Estimated by a model fitted to DFT

Within surrogate r2SCAN+rVV10, rhombohedral NaHoS2(10-11) on post-perovskite CaPtO3(110) is found to have a work of separation of 1.75 J/m^2.
Within surrogate r2SCAN+rVV10, cubic Yb(111) on rhombohedral LiPb(10-11) is found to have a work of separation of 1.67 J/m^2.
body-centered cubic V(100) on cubic Rb2O(111) was studied in surrogate r2SCAN+rVV10 (remark: this method failed a lab check: work of separation), where its work of separation equals 0.42 J/m^2.
cubic AlP(110) on tetragonal ZnGeAs2(110) was studied in surrogate r2SCAN+rVV10, where its work of separation equals 1.93 J/m^2.
Within surrogate r2SCAN+rVV10, α-Al(110) on tetragonal AuI(001) (remark: this method failed a lab check: work of separation) is found to have a work of separation of 0.35 J/m^2.
Within surrogate r2SCAN+rVV10, cubic CoSi(100) on cubic TiC(100) is found to have a work of separation of 3.36 J/m^2.
Within surrogate r2SCAN+rVV10, cubic Ta3Al2C(110) on rhombohedral B(11-20) (remark: this method failed a lab check: work of separation) is found to have a work of separation of 4.08 J/m^2.
P4/mmm MnPt(101) on Pm-3m ZrIr3(111) was studied in surrogate r2SCAN+rVV10, where its work of separation equals 4.69 J/m^2.
Os(0001) on a ZnGa2O4(001) substrate was studied in surrogate r2SCAN+rVV10 (remark: this method failed a lab check: a work of adhesion's change between two substrates), where its work of separation equals 1.39 J/m^2.
CuAu-type NbIr(110) on D0a Cu3Al(100) was studied in surrogate r2SCAN+rVV10, where its work of separation equals 3.91 J/m^2.
trigonal MgCl2(0001) on rhombohedral BaSnF6(11-20) was studied in surrogate r2SCAN+rVV10, where its work of separation equals 0.19 J/m^2.
La(001) on Re-ended ReB2(0001) (rhenium diboride structure) was studied in surrogate r2SCAN+rVV10 (remark: this method has passed no lab check, and failed one on pairs that react), where its work of separation equals 2.94 J/m^2.